Within ML-r2SCAN+rVV10, Tl9InHgPdI8 [Pnnm] is found to have a predicted energy band gap of 0.71 eV.

Within ML-HSE06 with spin–orbit coupling, Si0.625Ge0.375/Si0.78125Ge0.21875 on Si0.75Ge0.25(001) (remark: this method failed a lab check) is found to have a valence band offset ΔE_v (positive if lower in Si0.78125Ge0.21875) of 0.15 eV.